Values estimated by a neural network for materials that may not exist.

Within ML-r2SCAN+rVV10, MnAg2SiSe4 (space group I222) is found to have a G of 13.5 GPa.

The (010) surface of Ga2AlAsTe3 (space group Cc) was studied in ML-r2SCAN+rVV10, where its surface energy equals 0.53 J/m2.

MgF2(100) contacted by FeCo(110) was studied in ML-r2SCAN+rVV10 with HSE06 band edges (remark: this method failed a lab check), where its Schottky barrier height for electrons equals 3.00 eV.

B replacing S (BS) in K2HgSb(SH)S3 (space group P21/m) was studied in ML-HSE06 hybrid DFT (remark: further charges may be stable), where its (0/+) donor level above the valence band equals 1.42 eV.

Ca3Ga2Ge3O12 (space group Ia-3d) was studied in ML-r2SCAN meta-GGA, where its average lattice thermal conductivity κL at 300 K without isotope scattering (Boltzmann transport equation, r2SCAN) equals 7.3 W/(m·K).

Within ML-r2SCAN+rVV10, Sn0.69Si0.17Al0.14O1.93 glass (remark: a learned potential made the glass) is found to have an elastic modulus (E) of 117 GPa.

Within ML-r2SCAN+rVV10, the (100) surface of Ta3In (space group P4/mmm) is found to have a work function φ of 3.96 eV.

Within ML-r2SCAN+rVV10, the Cu3Au(111)–1L GaS interface is found to have an unrelaxed separation energy per unit area of 0.50 J/m2.

Within ML-r2SCAN+rVV10, SiBScOxNy glass (Si:B:Sc = 59:36:5, O:N = 83:17) (remark: a learned potential made the glass) is found to have a ΔEf of -2.49 eV/atom.

Within ML-r2SCAN meta-GGA, AgGaSnS4 (space group Imma) is found to have a G of 27.7 GPa.

Within ML-r2SCAN+rVV10, N10H14O2 (space group P21/c) is found to have a hole mass of 7.6 mₑ.

Within ML-r2SCAN meta-GGA, DyO (space group R-3m) is found to have a bulk resistivity at room temperature of 48 μΩ·cm.

Within ML-r2SCAN meta-GGA, a (112) slab of Fe4Ru (space group I4/mmm) is found to have a work function φ of 4.29 eV.

LiSn2As2 (space group R-3m) was studied in ML-r2SCAN meta-GGA, where its estimated bandgap equals 0.00 eV.

LaOCl(001) with a Tl(0001) overlayer was studied in ML-r2SCAN+rVV10 with HSE06 band edges, where its Schottky barrier height for electrons equals 1.19 eV.

A (102) slab of AgGaSe2 (space group I-42d) (from the bulk band edges) was studied in ML-HSE06 hybrid DFT, where its ionization potential (IP) equals 6.00 eV.

a stack with a mixed oxide of niobium (75%) and thorium (25%) between amorphous SiO2 and amorphous HfO2 was studied in ML-r2SCAN meta-GGA (remark: a learned potential made the glass; this method failed a lab check; the HfO2 is largely crystalline), where its Vt shift equals -0.201 V.

Am3O4 (space group P-31m) was studied in ML-r2SCAN meta-GGA, where its estimated bandgap equals 0.00 eV.

(BF3)(PF3) (space group P21/m) was studied in ML-r2SCAN+rVV10, where its formation energy per atom equals -2.76 eV/atom.

Within ML-r2SCAN meta-GGA, PHF4 (space group P212121) is found to have a high-frequency dielectric constant ε∞ (r2SCAN) of 1.90.

Si0.5Li0.38Te0.12O1.43 glass was studied in ML-r2SCAN+rVV10 (remark: a learned potential made the glass), where its mass density (ρ) equals 2.94 g/cm3.

InTe(110) grown on Ge(100) was studied in ML-r2SCAN+rVV10 (remark: this method failed a lab check), where its ideal work of separation (W_sep) equals 1.13 J/m2.

Na2CaV12W15Au2 (space group R3m) was studied in ML-r2SCAN meta-GGA, where its estimated bandgap equals 0.00 eV.

Within ML-r2SCAN+U, Bi2ScCrO6 (space group C2) is found to have a hole mass of 3.7 mₑ.